Properties predicted by machine learning for real and hypothetical materials:

[ML-DFT (r2SCAN)] amorphous Si59Al26Ti15 oxynitride with 39% N (remark: a learned potential made the glass): formation energy = -2.2 eV per atom
[ML-DFT (r2SCAN)] PdMoTi6 in I4/mmm, #139: shear modulus = 50 GPa
[ML-DFT (r2SCAN)] amorphous Al64Ca19Si17 oxynitride with 24% N (remark: a learned potential made the glass): static dielectric constant ε0 = 9
[ML-DFT (r2SCAN)] RbTmO2 in R-3m, at 300 K: lattice thermal conductivity without isotope scattering = 9 W m⁻¹ K⁻¹
[ML-r2SCAN+rVV10] non-crystalline SiTeSe (atomic ratio Si:Te:Se = 8:39:53) (remark: a learned potential made the glass): formation energy = 0.0 eV per atom
[ML-r2SCAN+rVV10] CuZn(110) in contact with orthorhombic perovskite-structured CaSnO3(001) (remark: this method failed a lab check): ideal work of separation = 1.4 J/m2
[ML-r2SCAN+rVV10] ML HfS2 in contact with Mo(110): unrelaxed work of separation W_sep = 2.1 J/m2
[ML-DFT (r2SCAN)] BaLi2SiTe4 in I-42m, #121: me* = 0.3 m_0
[ML-HSEsol] Sc2Cu3YS6 in R3, #146: electronic contribution to the dielectric constant = 7.5
[ML-r2SCAN+rVV10] La4N2Te3 in Pnma, at 300 K: lattice thermal conductivity without isotope scattering = 1.5 W m⁻¹ K⁻¹
[ML-hybrid DFT (HSE06)] Bi2DyS4I in P4/mmm, #123, F_S (remark: further charges may be stable; 4f levels left out): donor level (0/1+) above Ev = 1.7 eV
[an ML model of the study of adsorption in HSE06 (starting from r2SCAN's structures)] Ti2AuN in P63/mmc, (10-11) surface: E_ads(O) from HSE06 = -2.5 eV
[ML-DFT (r2SCAN)] V5Na2B24 in P-6m2, #187: estimated band gap = 0.0 eV
[ML-r2SCAN+rVV10 with HSE06 band edges] ML SnO in contact with Au(111) (remark: this method failed a lab check): n-SBH = 1.5 eV
[ML-r2SCAN+rVV10 with HSE06 band edges] P4mm PbTiO3(100) on R3m CsGeI3(11-20): barrier height for holes going from PbTiO3 to CsGeI3 = -0.6 eV
[ML-HSE06+SOC] In0.6875Ga0.3125P/Ge on Cd0.125Mg0.875Se(110) (remark: this method failed a lab check): barrier height for holes going from In0.6875Ga0.3125P to Ge = -1.0 eV
[ML-r2SCAN+rVV10] Sn3Cs5S8 in R-3m, #166: formation energy from the elements = -1.1 eV per atom
[ML-DFT (r2SCAN)] non-crystalline Si–Y–O (23.6 at.% Si, 11.6 at.% Y and 64.7 at.% O) (remark: a learned potential made the glass): formation energy = -3.2 eV per atom
[ML-DFT (r2SCAN)] K7P in C2/c, #15: estimated band gap = 0.0 eV
[ML-DFT (r2SCAN)] Al3Be4La4Ge in P-6m2, #187, (10-11) face: surface energy γ = 1.1 J/m2
[ML-r2SCAN with HSE06 band edges] Lu4CuPSe2S5 in Pnma, Cu vacancy (remark: further charges may be stable): acceptor ionization energy (1-/0) = 0.1 eV
[ML-DFT (r2SCAN)] GdB6 deposited on Ga2AsSb(110): interfacial energy γ = 0.9 J/m2
[ML-DFT (r2SCAN)] CsK2MgH5 in I4/m: estimated band gap = 3.5 eV
[ML-DFT (r2SCAN)] In2ZnAg2S5 in Cm, #8, (110) face: VBM depth below vacuum = 5.9 eV
[ML-r2SCAN with HSE06 band edges] ZrHf7O16 in P1, #1, Mn_Zr, in the growth regime where the defect forms most readily (remark: further charges may be stable): energy of defect formation with the Fermi level at the gap centre = 0.5 eV
[ML-r2SCAN+rVV10] MnPtP8F24 in R3m, #160, (11-20) face: VBM depth below vacuum = 6.5 eV
[ML-r2SCAN+rVV10] SnTe2Se6 in C2/m, #12: estimated band gap = 0.3 eV
[an ML model of a dielectric-dependent hybrid+SOC] junction between SrTiO3 and LaAl0.25Sc0.75O3, pseudomorphic on NaNbO3(001) (remark: this method failed a lab check): barrier height for electrons going from SrTiO3 to LaAl0.25Sc0.75O3 = 2.7 eV
[ML-DFT (r2SCAN)] Sc2V2N in R-3m, #166, neutral Vac_Sc, in the scandium-rich limit: E_f = 3.1 eV
[ML-DFT (r2SCAN)] CdAgZr2 in P4mm, #99: shear modulus = 40 GPa
[ML-r2SCAN+rVV10 with HSE06 band edges] Rh(001) in contact with fluorite-structured ThO2(110): n-SBH = 3.3 eV
[ML-DFT (r2SCAN)] bcc Ca, isolated S solute atom: heat of solution with respect to the pure elemental solute = -2.8 eV